glassy Si₀.₆₂Al₀.₃₈O₀.₉₈₂N₀.₅₅₂ | ML-r²SCAN+rVV10 (remark: a learned potential made the glass) | ρ 2.8 g/cm^3
BaNi2TaAl (P4/nmm) | ML-r²SCAN | bulk elastic modulus 54 GPa
Cd₂InSb₅ (C2/m) | ML-r²SCAN+rVV10 | ΔE_f 0.0 eV per atom
Sr₀.₅Pb₀.₅Hf₀.₅Ti₀.₅O₃–AgNbO₃ heterointerface, pseudomorphic on LaGaO₃(001) | an ML model of a dielectric-dependent hybrid with spin–orbit coupling (remark: this method failed a lab check) | ΔE_v (Sr₀.₅Pb₀.₅Hf₀.₅Ti₀.₅O₃ relative to AgNbO₃) 0.2 eV
TeSO₄ (Cc), V_O center | ML-DD-RSH-CAM (remark: further charges may be stable) | (+/0) donor level above the valence band 2.6 eV
Ba₂SrNb₃Sb₃O₁₈ (P3̄1c) | ML-r²SCAN (remark: without LO-TO splitting) | highest optical phonon frequency at Γ 790 cm⁻¹
LaDyGa₆S₁₂ (Pmmm), T = 300 K | ML-r²SCAN | lattice thermal conductivity without isotope scattering 1.8 W/m·K
Al3O4F (Cmcm), F vacancy | ML-r²SCAN with HSE06 band edges (remark: further charges may be stable) | (+/0) donor level above the valence band 5.1 eV
LiGaCl₃ (Pnma) | ML-r²SCAN | hole effective mass 4 mₑ
CaCu2Sn5 (Immm) | ML-r²SCAN | G-modulus 14 GPa
rhombohedral NaTlO₂(101̄4) deposited on cubic ZnS(100) | ML-r²SCAN+rVV10 with HSE06 band edges | ΔE_v (NaTlO₂ relative to ZnS) -1.1 eV
ML ZrS₂ supported on Re(0001) | ML-r²SCAN+rVV10 with HSE06 band edges (remark: this method failed a lab check) | electron Schottky barrier 0.4 eV
Ba₅SbSe₄ (112) surface (I4/mmm) | ML-r²SCAN | surface energy per unit area 0.4 J/m²
KNaCr₄S₈ (Pm) | ML-r²SCAN | bulk elastic modulus 42 GPa
glassy Sn₄₉Sb₂₁Se₃₀ | ML-r²SCAN with HSE06's shift (remark: a learned potential made the glass; this method failed a lab check) | estimated Tauc-plot optical bandgap 0.3 eV
BiNiTaO₆ (P4₂nm) | ML-r²SCAN+U (remark: without LO-TO splitting) | highest optical phonon frequency at Γ 788 cm⁻¹
YCe₂In₃Se₆ (C2/m), Dy_Y center, in the growth limit that most favours this defect | ML-r²SCAN+rVV10 with HSE06 band edges (remark: further charges may be stable) | defect formation energy at mid-gap 0.0 eV
R32 Ni3Se2(10-11) on Pnma TaVO5(100) | ML-r²SCAN+rVV10 with HSE06 band edges (remark: this method failed a lab check) | electron Schottky barrier 0.1 eV
Ba₂Mn₂OS₂F₂ (I4/mmm), F vacancy (V_F) diffusion, ion charge: -1, path: the easiest | ML-HSE06 on a learned potential's paths | E_mig 0.5 eV
cubic V₃Ge(100)/orthorhombic Ta₃N₅(110) interface | ML-r²SCAN+rVV10 with HSE06 band edges (remark: this method failed a lab check) | electron Schottky barrier 0.2 eV
Mg₈AuSn₂ (Immm) | ML-r²SCAN | estimated bandgap 0.0 eV
PtSb (P6₃/mmc) | ML-PBEsol | estimated bandgap 0.0 eV
antimonic oxide (C2/m) | ML-r²SCAN | electron band mass 0.3 mₑ
interface between ErH₂ and Si(111) | ML-r²SCAN | interface energy 0.5 J/m²
glassy Ge₁₄Ti₈₁Se₅ | ML-r²SCAN (remark: a learned potential made the glass) | dielectric constant κ (static) 17
cubic SiC₂N₄(110) deposited on trigonal MgO₂H₂(0001) | ML-r²SCAN+rVV10 with HSE06 band edges | ΔE_v (SiC₂N₄ relative to MgO₂H₂) -1.3 eV
Y₃Cu₃Sb₄ (I4̄3d) | ML-HSE06 | electronic contribution to the dielectric constant 22
glassy Si₃₂Se₄₉Te₁₉ | ML-r²SCAN+D3 (remark: a learned potential made the glass) | energy of formation -0.3 eV per atom
gold (P6₃/mmc), isolated Se impurity | ML-r²SCAN | dissolution energy from the elemental solute 1.0 eV
ZrMn₃Be₄FeB₃ (Pm) | ML-r²SCAN, from the Fermi surface | average plasma frequency 2.5 eV
Na₂Li(NH₂)₃ (P4₂/m) | ML-r²SCAN | static relative permittivity 9
Y₂AlInSi₂ (Cm) | ML-r²SCAN | electron-phonon resistivity at 300 K 31 uOhm cm